Machine-learning estimates, not calculations

* NaF(001)–Ce(111) interface: ML-r2SCAN+rVV10 (remark: this method failed a lab check: a work of adhesion's change between two substrates) interfacial work of separation 0.48 J/m2
* R-3 Ba2BiSbO6(10-11) on I4/m CsAgO(100): ML-r2SCAN+rVV10 interfacial work of separation 0.74 J/m2
* trigonal SrMg2Sb2(0001) grown on rhombohedral RbTbSe2(10-14): ML-r2SCAN+rVV10 interfacial work of separation 0.67 J/m2
* P63/mmc NiSb(0001) on P4/nmm NdSF(001): ML-r2SCAN+rVV10 (remark: this method failed a lab check: work of separation) interfacial work of separation 1.64 J/m2
* trigonal SrZn2As2(0001) grown on tetragonal CdSnAs2(110): ML-r2SCAN+rVV10 interfacial work of separation 0.64 J/m2
* tetragonal CuAu(101) grown on tetragonal MoO2(100): ML-r2SCAN+rVV10 interfacial work of separation 0.87 J/m2
* AgMg(110) on TiO2(100) (rutile structure): ML-r2SCAN+rVV10 (remark: this method failed a lab check: a work of adhesion's change between two substrates) interfacial work of separation 1.24 J/m2
* L12 Ni3Si(100) grown on cubic LaN(100): ML-r2SCAN+rVV10 (remark: this method failed a lab check: work of separation) interfacial work of separation 2.35 J/m2
* monoclinic CuAl(001) grown on orthorhombic ZrGe2(010): ML-r2SCAN+rVV10 interfacial work of separation 2.75 J/m2
* monoclinic HfO2(11-1) grown on orthorhombic RbO(011): ML-r2SCAN+rVV10 interfacial work of separation 0.36 J/m2
* hexagonal Re(10-10) grown on tetragonal MnAl(201): ML-r2SCAN+rVV10 interfacial work of separation 4.17 J/m2
* corundum-type Ga2O3(11−20)–V(110) interface: ML-r2SCAN+rVV10 (remark: this method failed a lab check: a work of adhesion's change between two substrates) interfacial work of separation 4.25 J/m2